Estimates, from a fitted model

For each compound: ML-estimated formation enthalpy [eV/atom]; ML-estimated bulk modulus [GPa]
Sn₂CeO₆ is -2.5, 161
ErAs₆₆ is -0.03, 39.4
Tc₂Dy₂Se₇ (Fd3̄m, #227) is -1.1, 75
RbAlBr4 is -1.7, 9.6
SnFeAg₂Se₄ is -0.31, 48.0
CuGa₂KSe₃ is -0.8, 27.7
Na₃Sr₄H₁₂As₃O₁₉ is -1.8, 47.4
Ni₃TiCa₉O₁₄ is -2.8, 127